ML-r²SCAN with HSE06 band edges predicts that PtGe on Ge(110) (remark: this method failed a lab check) has an n-type Schottky barrier of 0.69 eV.

ML-r²SCAN with HSE06 band edges gives TiSb2 on diamond(111) (remark: this method failed a lab check) an n-type Schottky barrier of 3.93 eV.

ML-r²SCAN with HSE06 band edges gives the Hf5Sn3/AlGaN2(0001) contact (remark: this method failed a lab check) an n-type Schottky barrier of 0.97 eV.

ML-r²SCAN with HSE06 band edges predicts that the Hf2Si/InAs(100) contact (remark: this method failed a lab check) has an n-type Schottky barrier of -0.37 eV.

ML-r²SCAN with HSE06 band edges predicts that the PdSn/SiGe(100) contact (remark: this method failed a lab check) has an n-type Schottky barrier of 0.77 eV.

ML-r²SCAN with HSE06 band edges gives the PtSb/Si(100) contact (remark: this method failed a lab check) an n-type Schottky barrier of 0.71 eV.

ML-r²SCAN with HSE06 band edges gives the RhAs/SiGe(100) contact (remark: this method failed a lab check) an n-type Schottky barrier of 0.77 eV.

ML-r²SCAN with HSE06 band edges gives the TiAl/Ge(100) contact (remark: this method failed a lab check) an n-type Schottky barrier of 0.43 eV.

ML-r²SCAN with HSE06 band edges gives RuZn3 on ZnS(001) (remark: this method failed a lab check) an n-type Schottky barrier of 1.36 eV.

ML-r²SCAN with HSE06 band edges gives the Ti3Sb/BP(001) contact (remark: this method failed a lab check) an n-type Schottky barrier of 0.89 eV.

ML-r²SCAN with HSE06 band edges predicts that the YCu2/GaAs(110) contact (remark: this method failed a lab check) has an n-type Schottky barrier of 0.48 eV.

ML-r²SCAN with HSE06 band edges predicts that the Ti2Cu3/Si(100) contact, with segregated P (remark: this method failed a lab check) has an n-type Schottky barrier of 0.35 eV.

ML-r²SCAN with HSE06 band edges predicts that the TaTe2/Cd2SeTe(110) contact (remark: this method failed a lab check) has an n-type Schottky barrier of 0.25 eV.

ML-r²SCAN with HSE06 band edges predicts that the Zr2Ni/ZnO(10-10) contact (remark: this method failed a lab check) has an n-type Schottky barrier of -0.25 eV.

ML-r²SCAN with HSE06 band edges predicts that the Pt7Cu/c-BN(110) contact (remark: this method failed a lab check) has an n-type Schottky barrier of 3.16 eV.

ML-r²SCAN with HSE06 band edges gives the IrSn2/AlN(10-10) contact (remark: this method failed a lab check) an n-type Schottky barrier of 3.00 eV.

ML-r²SCAN with HSE06 band edges gives the MgEr/Si(100) contact, with segregated H (remark: this method failed a lab check; 4f levels left out) an n-type Schottky barrier of 0.11 eV.

ML-r²SCAN with HSE06 band edges gives the ScPd2Ga/AlGaN2(10-10) contact (remark: this method failed a lab check) an n-type Schottky barrier of 1.70 eV.

ML-r²SCAN with HSE06 band edges predicts that Pt3In on H-terminated diamond(111) (remark: this method failed a lab check) has an n-type Schottky barrier of 4.71 eV.

ML-r²SCAN with HSE06 band edges predicts that the ErAs/4H-SiC(000-1) contact (remark: this method failed a lab check; 4f levels left out) has an n-type Schottky barrier of 2.74 eV.

ML-r²SCAN with HSE06 band edges predicts that the Zr3Co/Ge(100) contact (remark: this method failed a lab check) has an n-type Schottky barrier of 0.41 eV.

ML-r²SCAN with HSE06 band edges predicts that the VNi3/GaP(100) contact (remark: this method failed a lab check) has an n-type Schottky barrier of 1.23 eV.

ML-r²SCAN with HSE06 band edges predicts that the YSe/InAs(100) contact (remark: this method failed a lab check) has an n-type Schottky barrier of -0.46 eV.

ML-r²SCAN with HSE06 band edges predicts that the ZrNi/ZnO(000-1) contact (remark: this method failed a lab check) has an n-type Schottky barrier of -0.09 eV.

ML-r²SCAN with HSE06 band edges predicts that the ZrOs2/AlN(000-1) contact (remark: this method failed a lab check) has an n-type Schottky barrier of 1.49 eV.

ML-r²SCAN with HSE06 band edges gives the ScB2/GaN(000-1) contact (remark: this method failed a lab check) an n-type Schottky barrier of -0.38 eV.

ML-r²SCAN with HSE06 band edges predicts that the ZrGe2/GaSb(110) contact (remark: this method failed a lab check) has an n-type Schottky barrier of 0.33 eV.

ML-r²SCAN with HSE06 band edges gives the ScNi2Ga/GaN(10-10) contact (remark: this method failed a lab check) an n-type Schottky barrier of 0.81 eV.

ML-r²SCAN with HSE06 band edges gives YNi on Cd2SeTe(001) (remark: this method failed a lab check) an n-type Schottky barrier of -0.26 eV.

ML-r²SCAN with HSE06 band edges predicts that Ag on 4H-SiC(0001) (remark: this method failed a lab check) has an n-type Schottky barrier of 1.54 eV.

ML-r²SCAN with HSE06 band edges predicts that CoSn2 on Ga2AsP(110) (remark: this method failed a lab check) has an n-type Schottky barrier of 1.14 eV.

ML-r²SCAN with HSE06 band edges gives the VIr3/GaSb(100) contact (remark: this method failed a lab check) an n-type Schottky barrier of 0.47 eV.